Estimated by a model fitted to DFT

Calculations on the +2 state of diffusing Cr interstitials in HfZrO4 in Pc (ordered ferroelectric) with ML-r2SCAN yield a migration barrier of 2.26 eV.
Calculations on Bi on the Ge sublattice adjacent to Te at a site normally held by Ge in Ge-I with ML-HSE06 (remark: shallow levels aren't counted) yield a E(+3/+1) − E_VBM of 0.24 eV.
With ML-predicted HSE06, we obtain for Sb occupying one Ga site as a nearest neighbour of one Ti atom in place of a host Ga atom in beta-Ga2O3 in C2/m a binding energy at E_F = mid-gap of -0.62 eV.
With estimated HSE06, we obtain for a complex of As on the P site and Mn on the Ga site in zinc-blende GaP in F-43m (remark: shallow levels aren't counted) a 0/-1 level below the conduction band minimum of 1.53 eV.
Calculations on S in place of one O atom next to Ta replacing an In atom in c-In2O3 with ML-estimated HSE06 yield a binding energy (positive if they attract) (between neutral defects) of -0.17 eV.
With estimated HSE06, we obtain for a Ti atom occupying an In site next to a Mn atom at an interstitial site in zinc-blende InP (remark: shallow levels aren't counted) an energy of the +2/+1 transition above the valence band top of 0.66 eV.
With ML-HSE06, we obtain for Ca on Ga's site next to Li on In's site in crystalline InGaZnO4, with Ga and Zn ordered in rows (remark: shallow levels aren't counted) a thermodynamic -1/-2 level above the valence band of 1.23 eV.
With ML-estimated HSE06, we obtain for interstitial Mn next to interstitial Mn in HfO2 in Pca21 (remark: shallow levels aren't counted) a ε(0/-1) − E_V of 4.51 eV.
Calculations on a complex of a vanadium interstitial defect and a substitutional B impurity at the Be site in bromellite (BeO) with ML-estimated HSE06 (remark: shallow levels aren't counted) yield an ε(−/2−) − Ev of 7.46 eV.
Calculations on the 1NN complex of F on the O sublattice with C on the O sublattice in rutile SnO2 with estimated HSE06 yield a binding energy of the complex formed via C_O(+4) + F_O(+1) → C_O–F_O(+5) of -1.06 eV.
With ML-predicted HSE06, we obtain for substitutional Te on the As site immediately neighbouring Y substituting for Ga in zinc-blende GaAs a binding energy (positive if they attract) (between neutral defects) of 0.05 eV.
Calculations on Ba on Si's site next to Ta on Si's site in β-Si3N4 with estimated HSE06 (remark: shallow levels aren't counted) yield a transition level above valence band (+1/0) of 1.46 eV.
With ML-HSE06, we obtain for a complex of a Ga_Si substitution and germanium at a carbon site in 4H-SiC a binding energy (positive if they attract) (Ga_Si(-1) + Ge_C(0) → Ga_Si–Ge_C(-1)) of -0.2 eV.
Calculations on a vacancy on the Mo site paired with a S atom at an interstitial site in bulk 2H-MoS2 with estimated HSE06 yield a binding energy (positive if they attract) (v_Mo(-1) + S_i(+2) → v_Mo–S_i(+1)) of 3.07 eV.
With ML-HSE06, we obtain for W in interstitial configuration [+2] in In0.5Ga0.5As, with In and Ga in alternate (001) planes (the real alloy is mostly random) a migration energy of 1.03 eV.
With ML-predicted HSE06, we obtain for a nearest-neighbor pair of a C_i interstitial and gallium on the zinc site in B4 ZnO a binding energy (positive if they attract) (Ga_Zn(+1) + C_i(+2) → Ga_Zn–C_i(+3)) of -1.18 eV.
Calculations on the Nb_La-Be_i complex in rhombohedral LaAlO3 in R-3c with ML-predicted HSE06 (remark: shallow levels aren't counted) yield a ε(+4/+3) − E_V of 2.85 eV.
Calculations on a single Zn atom replacing B with C at a site normally held by B as its nearest neighbour in h-BN in P63/mmc with surrogate HSE06 yield a binding energy with the Fermi level at mid-gap of 1.65 eV.
Calculations on the Cl_Se-In_W pair in 2H-WSe2 with surrogate HSE06 yield a neutral complex dissociation energy of 2.09 eV.
With ML-HSE06, we obtain for a complex of Al replacing a Ga atom and a S atom occupying a Sb site in zinc-blende GaSb in F-43m a pair binding energy for a Fermi level at the valence band's top of 0.21 eV.
With ML-HSE06, we obtain for the Pd_Si-V_Si complex in silicon a binding energy of the -1 complex of 3.07 eV.
Calculations on Sn in interstitial configuration with charge 0 in rhombohedral YOF with surrogate r2SCAN yield a long-range migration barrier of 1.49 eV.
Calculations on substitutional zinc on the zirconium sublattice beside titanium on the zirconium site in monoclinic ZrO2 with ML-estimated HSE06 yield a binding energy of the -3 complex of -0.22 eV.
Calculations on C(O) diffusing via V(O) carrying total charge -2 in zircon, ZrSiO4 with ML-predicted HSE06 yield a migration barrier of 3.97 eV.